Machine-learning estimates, not calculations

{"compound": "monoclinic HfO2", "space_group": "P21/c", "system": "Al_Hf-Lu_Hf pair", "method": "estimated HSE06", "binding energy in the neutral charge state [eV]": 1.52}
{"compound": "theta-Al2O3", "system": "N at an interstitial site with As substituting for O as its nearest neighbour", "method": "ML-predicted HSE06", "binding energy (positive if they attract) (Fermi level at the valence band's top) [eV]": -0.41}
{"compound": "bixbyite In2O3", "system": "1NN complex of a single Be interstitial with a single Mn interstitial", "method": "ML-predicted HSE06", "binding energy (positive if they attract) (Be_i(+2) + Mn_i(0) + e⁻ → Be_i–Mn_i(+1)) [eV]": 0.36}
{"compound": "cubic Sc2O3", "system": "Hf_Sc substitutional defect paired with the P_O substitutional defect at nearest-neighbour distance", "method": "ML-predicted HSE06", "complex binding energy, Hf_Sc(+1) + P_O(+7) → Hf_Sc–P_O(+8) [eV]": -1.49}
{"compound": "Hf0.5Zr0.5O2 in hafnia's polar orthorhombic form, with Hf and Zr in alternate (001) planes", "system": "Mg-on-Zr substitution in the first coordination shell of a single Na atom replacing Hf", "method": "ML-HSE06", "energy lowering upon pairing, Mg_Zr(-1) + Na_Hf(-1) → Mg_Zr–Na_Hf(-2) [eV]": 0.89}
{"compound": "α-quartz GeO2", "space_group": "P3121", "system": "Be_Ge substitution next to Sn in place of one Ge atom", "method": "ML-estimated HSE06", "binding energy of the -1 complex [eV]": 0.26}
{"compound": "monoclinic ZrO2", "space_group": "P21/c", "system": "As on O's site next to interstitial O", "method": "surrogate HSE06", "reaction energy gain for As_O(+5) + O_i(+2) → As_O–O_i(+7) [eV]": 1.53}
{"compound": "wurtzite GaN", "system": "Cd_Ga-Lu_Ga pair", "method": "ML-HSE06", "binding energy of the pair in charge state -1 [eV]": 0.02}